Ag3 Li1 Te2 (P21/c) was studied in ML-DFT (r2SCAN), where its hole effective mass m_h* equals 0.49 m0.
Within ML-DFT (r2SCAN), Ba1 Ca2 F8 (C2/m) is found to have a hole effective mass m_h* of 5.7 m0.
Within ML-r2SCAN+rVV10, MnHPO4·H2O (P-1) is found to have a hole effective mass m_h* of 15.4 m0.
Within ML-DFT (r2SCAN), hexagonal Cs2NaGaF6 is found to have a hole effective mass m_h* of 18.8 m0.